Throughout this document, values are a machine-learned model's estimates of what the named functional would produce, not calculations or measurements. Some random noise has been added.

This section concerns one Al atom in place of a host Si atom at the buried interface of amorphous Al0.6Si0.4O1.7-covered Si(001) (remark: an idealized interface; a learned potential made the glass), whose best-site segregation energy in estimated r2SCAN is -1.0 eV.
The work of separation after relaxation that estimated r2SCAN assigns to Ba(110) on VC(110) (rock salt structure) with a sheet density of 1.1e15 Cr atoms per cm² between them (remark: not checked against measurements) is 1.51 J/m2.
Within the estimated HSE06 approximation, the defect-pair binding energy (all species neutral, positive for attraction) for a pair of adjacent defects in Al2O3 (C2/m) comprising an interstitial Li atom and Si substituting for Al takes the value 0.6 eV.
In this work, the neutral complex binding energy for the Pd_i defect paired with one F atom in an interstitial position at nearest-neighbour distance in Si at the estimated HSE06 level is 0.4 eV.
At the estimated HSE06 level, the neutral binding energy (referenced to the two isolated neutral defects, positive if pairing is favoured) for a single Al interstitial and interstitial Mn side by side in bixbyite Sc2O3 is 0.2 eV.
Estimated relaxed adhesion energy (work per area to split the interface, minimized over which surface keeps the impurity) for Al3Sc(111)/FeB-type HfSi(210) with C at an areal density of 5.7 nm^-2 between film and substrate (remark: not checked against measurements) (estimated r2SCAN): about 2.8 J/m².
With the estimated r2SCAN+rVV10 functional, the work of separation after relaxation for the interface between Rh(111) and delafossite-type PdCoO2(01-12) containing an amount of H equivalent to 0.50 ML (remark: this method has passed no lab check, and failed one on pairs that react) works out to about 1.90 J/m2.
Based on estimated HSE06, the capture energy (drop in energy on adding one neutral interstitial to the neutral cluster) for the complex formed when Al at an interstitial site joins the vacancy-dopant cluster C4V in Ge is estimated at 5.6 eV.
Modelling the Ta3Au/Si(110) interface with an interstitial Sc atom (remark: an idealized interface) with estimated r2SCAN, one finds that the energy of segregation (dopant at the optimal interface site minus dopant in the semiconductor) is -4.0 eV.
Evaluating the relaxed work of separation (cost per unit area of detaching the film, with the impurity on the more favourable face) for the Cu(111)/ZnTiO3(0001) (ilmenite structure) interface with 1.1e15 C atoms per square centimetre (remark: this method failed a lab check: a work of adhesion's change between two substrates) with estimated r2SCAN+rVV10 gives 0.39 J/m².
At the estimated r2SCAN level, the work of separation after relaxation for Nb(110) on matlockite-type LaOCl(001) with F impurities at 5.9e14 cm⁻² where the two meet (remark: not checked against measurements) is 0.80 J/m².
In the case of AlN (P63mc) containing Si substituting for Al and an interstitial Ag atom as nearest neighbours, the association energy (energy released on pairing, with all species neutral) from estimated HSE06 is 0.7 eV.
Next is substitutional Se at the buried interface of amorphous La0.9Ga0.1O1.5-covered SiGe(001) (remark: an idealized interface; a learned potential made the glass), where estimated r2SCAN puts the minimum segregation energy (interface minus semiconductor interior, at the most favourable site) at about -0.2 eV.
The value we adopt for the estimated r2SCAN dopant segregation energy of an extra Cu atom between lattice sites at the interface of TaV2 on Si(110) (remark: an idealized interface) is -2.2 eV.
